Machine-learning estimates, not calculations

## polar orthorhombic HfO2, diffusing B interstitials with charge +1
ML-estimated r2SCAN results
diffusion barrier: 1.19 eV